Estimates, from a fitted model

For each compound: ML-estimated direct band gap [electron volts]; ML-estimated volume modulus [GPa]; ML-estimated volume per atom [Å^3]; ML-estimated heat of formation [eV per atom]; ML-estimated band gap E_g [eV]
K3Ga4Sn3As3P4 is 1.44 37 25.7 -0.45 1.15
Ba$_{2}$EuRuO$_{6}$ is 1.39 120 14.91 -2.6 1.59
CeIn$_{0.12}$Ba$_{0.88}$O$_{3}$ is 3.51 110 16.65 -3.4 3.75
NaCdCoCu$_{3}$O$_{6}$ is 1.65 110 11.08 -1.1 1.28
Hf$_{0.33}$Ta$_{0.5}$I$_{0.67}$O$_{1.5}$ is 2.21 59 19.04 -2.6 2.25
H$_{3}$Se is 4.68 6.1 15.36 0.05 5.11
Sn$_{0.2}$Ge$_{0.8}$S is 1.47 36 21.7 -0.39 1.45
ZnSb$_{2}$ is 0.93 45 29.6 -0.12 0.62
Pd(GeAs)$_{3}$ is 0.88 75 20.5 -0.21 0.72
Rb2NiC2 is 2.13 31 24.9 0.03 2.10
Ge0.6Sn0.4S is 1.45 37 22.4 -0.45 1.37
Si$_{2}$O is 1.69 66 16.45 -1.1 1.32
Ca$_{3}$S$_{2}$Se is 4.76 59 24.0 -2.4 4.14
AlCl12 is 4.01 7.1 28.4 -0.67 3.53
V$_{0.5}$Hf$_{0.5}$N$_{0.43}$O$_{1.57}$ is 2.53 160 12.04 -2.7 1.95
Sb$_{4}$PbO$_{7}$ is 3.22 33 17.33 -1.4 2.91
SrTmAgTe$_{3}$ is 1.57 40 30.1 -1.3 1.47
Cs$_{2}$Se is 3.10 14 44.1 -1.3 3.26
Sr$_{3}$Yb$_{2}$Ta$_{2}$W$_{3}$O$_{17}$ is 1.63 150 12.92 -3.0 1.67
PdAu$_{2}$Se$_{2}$Br$_{4}$ is 1.49 19 27.0 -0.24 1.52
Li2Mn6O15 is 1.83 90 10.36 -1.8 1.22
ClF5 is 5.59 8 14.99 -0.71 5.02
I$_{0.1}$Ag$_{0.9}$Cl is 3.26 35 22.9 -0.63 2.73
Ge$_{2}$SeO is 1.71 30 20.6 -0.73 1.57